Estimated by a model fitted to DFT

P-4m2 InGaSb2(001) [zincblende (100)] on Fd-3m C(100) / estimated r2SCAN+rVV10 / work of separation: 2.07 J/m^2
film of I4/mmm NbGa<sub>3</sub>(101) on P4/mbm Hf<sub>3</sub>Si<sub>2</sub>(110) / estimated r2SCAN+rVV10 / work of separation: 4.45 J/m^2
film of P6<sub>3</sub>/mmc Hf(10-10) on I-4 Ni<sub>3</sub>P(110) / estimated r2SCAN+rVV10 / work of separation: 4 J/m^2
film of Fm-3m Ca(110) on Fd-3m Si(110) / estimated r2SCAN+rVV10 (remark: this method failed a lab check: work of separation) / work of separation: 2.91 J/m^2
film of I4/mmm Pt<sub>2</sub>Si(101) on Fm-3m Fe<sub>3</sub>Si(111) / estimated r2SCAN+rVV10 / work of separation: 4.4 J/m^2
film of I4<sub>1</sub>/amd Sn(110) on Pm-3m NbIr<sub>3</sub>(110) / estimated r2SCAN+rVV10 / work of separation: 3.71 J/m^2
film of Pm-3m HoRh(110) on P6/mmm NbB<sub>2</sub>(11-20) / estimated r2SCAN+rVV10 / work of separation: 3.47 J/m^2
film of I4/mmm MoSi<sub>2</sub>(001) on P6<sub>4</sub>22 TaSi<sub>2</sub>(10-10) / estimated r2SCAN+rVV10 / work of separation: 3.31 J/m^2